A fitted model's guesses for known or invented materials (not simulated directly)

crystal & symmetry & method & estimated band gap [eV] \\
\hline
BH$_{3}$NaO$_{10}$P$_{2}$V & C2/c, no. 15 & ML-DFT-HSE06 & 3.5 \\
As$_{4}$BGaMg$_{9}$O$_{22}$ & I4/mmm, no. 139 & ML-DFT-HSE06 & 4.6 \\